README: all listed values are machine-learned estimates of what the stated method would give and should not be cited as calculations or measurements. Some random noise has been added.

What does estimated r2SCAN give for the interfacial segregation energy of the Li interstitial at an interface site in the ScNi2Ga (relaxed from COD 1523490)/Si(110) stack (remark: an idealized interface)? about -0.3 eV.
Note that the estimated r2SCAN segregation energy (dopant energy at the best interface site minus that inside the semiconductor) for a single Ag interstitial located at the Ge(110)/V boundary (remark: an idealized interface) is -2.2 eV.
For the segregation energy (negative when the best interface site is more stable than a site inside the semiconductor) for As occupying one Si site at the Si(110) face beneath a layer of Sr5Ge3 (remark: an idealized interface), the estimated r2SCAN value is about -1.6 eV.
Density functional theory with estimated r2SCAN puts the dopant segregation energy (best interface site relative to the semiconductor interior, negative if the interface is preferred) for the Pt interstitial at the buried interface of amorphous Tb2O3-covered Si(001) (remark: an idealized interface; a learned potential made the glass) at -1.64 eV.
